ML-r2SCAN predicts that the (112) surface of YMg2Pd [Cmcm] has a work function Φ of 3.60 eV.